Estimates, from a fitted model

For each compound: ML-estimated mean atomic volume [Å³]; ML-estimated highest phonon frequency [THz]; ML-estimated formation enthalpy [eV/atom]; ML-estimated melting point [K]
Zn3ScCl9: 25.7, 11.4, -1.70, 645
Bi2Ca6P6I2O23: 14.72, 32.7, -2.67, 1438
Rb4CeC2SO8: 18.04, 45.5, -2.24, 1096
Pd4Bi8Eu3: 26.1, 4.32, -0.66, 1057
Nb2SO8: 13.18, 36.4, -2.29, 1121
MgSeO4: 12.03, 29.2, -1.67, 1164
Li3BSi2S7: 19.50, 24.2, -1.06, 987
MnH3C2Cl3 (No. 14): 15.79, 77.7, -0.55, 488
AgMgSr: 28.3, 6.27, -0.20, 842
Na3SiB6BrO12: 11.88, 43.1, -2.65, 1201
Tl2MnF4: 17.88, 11.8, -2.28, 811
NiBr4H6O6: 14.46, 74.6, -0.56, 458
Na2P2O4: 13.83, 31.1, -2.23, 822
C5H6Cl2CuI2N2: 15.68, 100, -0.15, 510
CeSi10Ru2: 15.66, 13.9, -0.41, 1555
Co6CaSi6: 12.46, 13.7, -0.52, 1603
RbH4C3Se3N3O: 16.60, 98.6, -0.28, 494
AlGe6Co6: 13.02, 11.3, -0.26, 1283
ZrLi2SeO6: 10.47, 25.8, -2.22, 1393
SrSbSe2I6: 39.2, 6.20, -0.70, 629
DyKSO4: 15.52, 30.5, -2.60, 1325
Ca0.4Sr1.6ZnMoO6: 12.40, 24.7, -2.61, 1754
TmAlPd2: 17.48, 7.48, -0.95, 1694
C9H6O7Ba: 11.00, 92.2, -0.73, 589
H12Cu2O6S3Br6 (P21/c): 14.82, 86.3, -0.71, 423
Ga1.96Sn0.04O3: 10.53, 23.2, -2.25, 1940
TaB3: 8.83, 27.6, -0.58, 3034
In5Ni3Nd2: 20.4, 6.57, -0.47, 1316
CdK2Te2O6: 17.32, 21.4, -1.51, 1042
V0.96Zr0.04S2 (No. 164): 17.59, 12.1, -1.00, 1304
SrCaCo(AsO4)2: 13.27, 27.4, -2.23, 1549
Cu2NiTl (No. 225): 13.88, 5.93, 0.07, 1007